1. Ba3SrLi12Ho4O16 (P4): ML-HSE optical permittivity ε$_{opt}$ 3.5
2. GdLaO$_{7}$SnY (P$\bar{3}$m1, trigonal): ML-r²SCAN ε$_{elec}$ from r2SCAN 5.4
3. Al$_{2}$Ca$_{4}$O$_{11}$Si$_{2}$ (R$\bar{3}$c, rhombohedral): ML-r²SCAN ε$_{elec}$ from r2SCAN 3.2
4. S$_{4}$TaY (I4$_{1}$/amd, tetragonal): ML-HSE optical permittivity ε$_{opt}$ 5.8